Estimated by a model fitted to DFT

Task: estimate the surrogate r2SCAN+rVV10 result for I4/mcm CuAl2(211) on R-3m Ba3As2O8(0001) (remark: this method failed a lab check: work of separation).
Answer: ideal work of separation 0.48 J/m^2

Q: What does surrogate r2SCAN+rVV10 give for P3̄m1 Ta₂C (0001)/P3̄m1 PtSe₂ (0001)?
A: The ideal work of separation is 2.46 J/m^2.

Task: estimate the surrogate r2SCAN+rVV10 result for P6/mmm MgB₂ (101̄0)/Cmc2₁ Si₂N₂O (100) (remark: this method failed a lab check: work of separation).
Answer: ideal work of separation 2.68 J/m^2

Task: estimate the surrogate r2SCAN+rVV10 result for P6₃/mmc La (0001)/P1̄ CaGe₂O₅ (100) (remark: this method failed a lab check: work of separation).
Answer: ideal work of separation 2.88 J/m^2

Task: estimate the surrogate r2SCAN+rVV10 result for P6₃/mmc Co (0001)/P4/nmm PaAs₂ (001).
Answer: ideal work of separation 2.78 J/m^2

Q: What does surrogate r2SCAN+rVV10 give for Pm3̄n Cr₃Si (111)/I4₁md TaP (101)?
A: The ideal work of separation is 4.37 J/m^2.

Task: estimate the surrogate r2SCAN+rVV10 result for Immm V₃B₄ (110)/P3̄m1 MgI₂ (0001) (remark: this method failed a lab check: work of separation).
Answer: ideal work of separation 0.32 J/m^2

Task: estimate the surrogate r2SCAN+rVV10 result for F4̄3m NiMnSb (111)/I222 Ag₂BaSnS₄ (100) (remark: this method failed a lab check: work of separation).
Answer: ideal work of separation 1.82 J/m^2

Task: estimate the surrogate r2SCAN+rVV10 result for P6₃/mmc Zr (0001)/I4/mcm Nb₅Ge₃ (101).
Answer: ideal work of separation 3.81 J/m^2

Task: estimate the surrogate r2SCAN+rVV10 result for Pnma PtSi (101)/F4̄3m ZnSe (111)A (remark: this method failed a lab check: work of separation).
Answer: ideal work of separation 0.96 J/m^2

Q: What does surrogate r2SCAN+rVV10 give for Fm3̄m Rh₂P (100)/P6₃/mmc Hf (0001)?
A: The ideal work of separation is 5.93 J/m^2.

Task: estimate the surrogate r2SCAN+rVV10 result for I4/mcm V₅Si₃ (101)/R3̄c AlF₃ (011̄2) (remark: this method failed a lab check: work of separation).
Answer: ideal work of separation 0.95 J/m^2

Q: What does surrogate r2SCAN+rVV10 give for Pbam Y4C5(010) on F-43m ZnS(111)A (remark: this method failed a lab check: work of separation)?
A: The ideal work of separation is 2.25 J/m^2.

Q: What does surrogate r2SCAN+rVV10 give for I4/mmm Pa (110)/P6₃/mmc MoSe₂ (0001) (remark: this method failed a lab check: work of separation)?
A: The ideal work of separation is 1.83 J/m^2.

Q: What does surrogate r2SCAN+rVV10 give for Pm-3n Mo3Si(110) on Pmc21 ScAlN2(110) [wurtzite (10-10)] (remark: this method failed a lab check: work of separation)?
A: The ideal work of separation is 2.92 J/m^2.

Task: estimate the surrogate r2SCAN+rVV10 result for Cmcm ScGe₂ (010)/Fm3̄m Ir₂P (110).
Answer: ideal work of separation 3.67 J/m^2

Task: estimate the surrogate r2SCAN+rVV10 result for P6₃/mmc Zr (0001)/P6₃/mmc Co (101̄0).
Answer: ideal work of separation 4.49 J/m^2

Task: estimate the surrogate r2SCAN+rVV10 result for P6₃/mmc Hf (0001)/Fd3̄m TiW (100) [bcc (100)].
Answer: ideal work of separation 3.98 J/m^2

Q: What does surrogate r2SCAN+rVV10 give for P6₃/mmc Sr (0001)/Fm3̄m Mg₂Sn (111) (remark: this method failed a lab check: work of separation)?
A: The ideal work of separation is 0.98 J/m^2.

Q: What does surrogate r2SCAN+rVV10 give for I4mm BaSrTi₂O₆ (100) [perovskite (110)]/Fm3̄m Mg₂Ge (110)?
A: The ideal work of separation is 1.68 J/m^2.

Task: estimate the surrogate r2SCAN+rVV10 result for Pm3̄m LuMg (110)/P2₁/c Pd₇Se₂ (001).
Answer: ideal work of separation 3.85 J/m^2

Task: estimate the surrogate r2SCAN+rVV10 result for Pm3̄m BaNbO₃ (100)/Fm3̄m Pt (111).
Answer: ideal work of separation 3.46 J/m^2

Q: What does surrogate r2SCAN+rVV10 give for Fm3̄m InTe (110)/R3̄m NaScO₂ (101̄4) (remark: this method failed a lab check: work of separation)?
A: The ideal work of separation is 0.4 J/m^2.

Task: estimate the surrogate r2SCAN+rVV10 result for the Pt (001)/Nb₂C (011̄2) interface (remark: this method has passed no lab check, and failed one on pairs that react).
Answer: ideal work of separation 4.96 J/m^2

Task: estimate the surrogate r2SCAN+rVV10 result for I4₁/amd Sn (101)/Pnma LaRhO₃ (001) (remark: this method failed a lab check: work of separation).
Answer: ideal work of separation 1.82 J/m^2

Task: estimate the surrogate r2SCAN+rVV10 result for R3̄m RbHoSe₂ (101̄1)/Pnma Ca₂SiO₄ (100).
Answer: ideal work of separation 0.76 J/m^2

Q: What does surrogate r2SCAN+rVV10 give for Pmmn Cu₃Al (021)/Pnnm RuP₂ (010) (remark: this method failed a lab check: work of separation)?
A: The ideal work of separation is 2.43 J/m^2.

Task: estimate the surrogate r2SCAN+rVV10 result for Fm3̄m TiN (100)/Fm3̄m CoO (100) (remark: this method failed a lab check: work of separation).
Answer: ideal work of separation 3.23 J/m^2

Q: What does surrogate r2SCAN+rVV10 give for P-3m1 SrMg2As2(0001) on R-3m Sr2NI(11-20)?
A: The ideal work of separation is 0.86 J/m^2.

Q: What does surrogate r2SCAN+rVV10 give for Pm-3m SrHg(100) on P6/mmm LaGa2(10-11)?
A: The ideal work of separation is 1.66 J/m^2.

Task: estimate the surrogate r2SCAN+rVV10 result for Fm-3m Fe3Al(100) on Cmcm ZrSi2(010).
Answer: ideal work of separation 4.49 J/m^2

Task: estimate the surrogate r2SCAN+rVV10 result for the Au (001)/HfSi (210) interface (remark: this method has passed no lab check, and failed one on pairs that react).
Answer: ideal work of separation 2.75 J/m^2